Estimates, from a fitted model

Columns: ML-estimated Debye temperature Θ_D [K]; ML-estimated enthalpy of formation [eV per atom]
ErMn2Ge2: 325 -0.53
K0.95Ba1.86Te0.2Se1.8: 180 -1.97
Ba3AgEu3Si6O20: 377 -3.21
Sn(WO4)2: 311 -2.11
CrCuPS4: 284 -0.58
Ba3PbBi6S13: 197 -0.88
SrZnBO4: 367 -2.67
ZrNiGe: 444 -0.84
Cu7Hf3: 275 -0.17
LaH2C2Nd6: 207 -0.39
Si0.8LaPt1.2: 203 -1.17
BaPrCuTe3: 178 -1.44
Zr2.09Rh2Sn0.91: 296 -0.88
Ce2CsTe5Tl3: 126 -1.10
FeTaTi: 335 -0.21
strontium zinc tantalate: 364 -3.14